Surrogate-model predictions

compound	functional	remark	work of separation [J m-2]
Ba<sub>2</sub>ZnAs<sub>2</sub>(010)/NaCl(110)	surrogate r2SCAN+rVV10	-	0.5
CaH<sub>2</sub>(001)/SrY<sub>2</sub>O<sub>4</sub>(100)	surrogate r2SCAN+rVV10	-	1.2
TiSi(001)/PdSb<sub>2</sub>(110)	surrogate r2SCAN+rVV10	-	2
TiW(110) [bcc (110)]/Mo<sub>2</sub>C(101)	surrogate r2SCAN+rVV10	-	4.9
LaNi<sub>2</sub>(100)/Ba<sub>2</sub>ZnBi<sub>2</sub>(010)	surrogate r2SCAN+rVV10	this method failed a lab check: work of separation	1.4
PtTe(0001)/InS(010)	surrogate r2SCAN+rVV10	this method failed a lab check: work of separation	0.4
Ir(111)/Ta<sub>4</sub>N<sub>5</sub>(001)	surrogate r2SCAN+rVV10	-	3.4
Mo<sub>3</sub>B<sub>2</sub>(110)/Ag<sub>5</sub>SbS<sub>4</sub>(010)	surrogate r2SCAN+rVV10	this method failed a lab check: work of separation	3.2
Pmn21 Cu2CdSiS4(110) on Pnma GeSe(100)	surrogate r2SCAN+rVV10	-	0.3
NaLuS<sub>2</sub>(10-14)/Pb<sub>2</sub>ZrTiO<sub>6</sub>(110) [perovskite (100)]	surrogate r2SCAN+rVV10	-	1.6
PdAs<sub>2</sub>(100)/cubic TaN(100)	surrogate r2SCAN+rVV10	-	2
WN(10-10)/V(100)	surrogate r2SCAN+rVV10	-	5.1